According to ML-HSE06+SOC, the In0.625Al0.25Ga0.125As/Hg0.1875Mg0.8125Se interface grown on InAs(110) (remark: this method failed a lab check) has a VBM of In0.625Al0.25Ga0.125As relative to Hg0.1875Mg0.8125Se of 1.22 eV.

According to ML-r²SCAN+rVV10, a dilute B solute on As's site in As in Cmce has a solution energy E_sol (elemental solute reference) of 1.34 eV.

At the ML model of a dielectric-dependent hybrid+SOC level, the BiScO3/Ba0.5Sr0.5ZrO3 interface grown on BaSnO3(001) (remark: this method failed a lab check) shows a CBM of Ba0.5Sr0.5ZrO3 relative to BiScO3 of 1.08 eV.

At the ML-r2SCAN meta-GGA level, the dilute limit of Ag doping in Ta in Pm-3n, cubic shows a solution energy E_sol (elemental solute reference) of 0.69 eV.